Surrogate-model predictions

1. monoclinic HfO2, nearest-neighbour configuration of N at an interstitial site and a single Li interstitial: ML-predicted HSE06 complex binding energy, Li_i(+1) + N_i(+3) → Li_i–N_i(+4) -0.15 eV
2. monoclinic ZrO2 (space group P21/c), nearest-neighbor pair of a fluorine atom at an interstitial site and indium substituting for zirconium: ML-estimated HSE06 neutral complex dissociation energy 1.46 eV
3. β-Ga2O3, P on O's site next to Te on O's site: ML-predicted HSE06 binding energy for P_O(-1) + Te_O(0) → P_O–Te_O(-1) 0.3 eV
4. Al2O3 (space group R-3c), Ni migration by the vacancy mechanism, corundum, on Al's site, paired with a vacancy of Al, charge -2: estimated r2SCAN rate-limiting migration barrier 2.52 eV